Learned estimates of DFT results (not simulated directly)

formula  symmetry  case  theory  remark  result
AgSrPdTaO6 (01-18) surface  R3m  -  ML-r2SCAN+rVV10  -  ionization potential 5.88 eV
I-42d MgSiAs2(101) on P-4m2 InGaP2(100) [zincblende (110)]  -  -  ML-r2SCAN+rVV10  this method failed a lab check  W_sep 0.99 J/m²
Fe2GePt2  Immm  -  ML-r2SCAN meta-GGA  -  plasma frequency 5.26 eV
Cu2ZnGeTeS3  Cm  -  ML-r2SCAN meta-GGA  -  effective mass of holes 0.62 mₑ
BaSr2Mn5O10  P-1  -  ML-r2SCAN+U  -  predicted energy band gap 1.04 eV
Cmce KO(110) on Fm-3m CrN(100)  -  -  ML-r2SCAN+rVV10 with HSE06 band edges  -  valence band lineup (KO measured from CrN) -1.61 eV
antimony trisulfide (101) with a sodium chloride (110) overlayer  -  -  ML-r2SCAN+rVV10  this method failed a lab check  W_sep 0.24 J/m²
Be4Te3S  P-4m2  Cu-on-Be substitution, at the defect's most favorable μ limit  ML-r2SCAN with HSE06 band edges  further charges may be stable  formation energy with the Fermi level at midgap -0.05 eV